Si3Ge(112) [diamond structure (110)] with a Pd5B2(100) overlayer was studied in ML-r2SCAN+rVV10 (remark: this method failed a lab check), where its work of separation equals 2.98 J/m².
Ga3Ag3SnO7 (P-1, no. 2) was studied in ML-r²SCAN, where its static dielectric constant equals 13.1.